A fitted model's guesses for materials that may not exist (not calculations)

| compound | symmetry | system | method | remark | result |
|---|---|---|---|---|---|
| Cu<sub>2</sub>ZnSiS<sub>4</sub>(010) (Pmn2<sub>1</sub>) deposited on InN(0001)A (P6<sub>3</sub>mc) | - | - | ML-r²SCAN+rVV10 | this method failed a lab check | work of separation 1.28 J/m² |
| Pm-3m LaSn3(100) on Pmn21 Ag3PS4(110) | - | - | ML-r²SCAN+rVV10 with HSE06 band edges | this method failed a lab check | electron barrier 0.73 eV |
| Zr3NbN4 | Pm-3m | (210) surface | ML-DFT (r2SCAN) | - | adsorption energy of COOH by r2SCAN -2.31 eV |
| bilayer ThNBr | - | - | ML-r²SCAN+rVV10 | this method failed a lab check | work of separation 0.368 J/m² |
| La<sub>6</sub>Te<sub>2</sub>O | P-3m1 | - | ML-DFT (r2SCAN) | - | energy of formation -1.45 eV per atom |
| PdPtS<sub>2</sub> | Pmmm | temperature: 300 | ML-DFT (r2SCAN) | - | mean lattice thermal conductivity with one isotope of each element at 300 K by the Boltzmann equation in r2SCAN 57 W/(m K) |
| W<sub>5</sub>Si<sub>3</sub>(110) (I4/mcm) on CuAlS<sub>2</sub>(110) (I-42d) | - | - | ML-r²SCAN+rVV10 with HSE06 band edges | this method failed a lab check | electron barrier 1.55 eV |
| IrMo<sub>3</sub>(331) | Fm-3m | - | ML-DFT (LDA) | - | work function 4.73 eV |